Predictions of a model fitted to DFT for real and hypothetical materials (not calculations)

LaSiZn (space group P63/mmc), Zn–Si antisite pair, charge: 0 by ML-r2SCAN -> formation energy of a close antisite pair 0.54 eV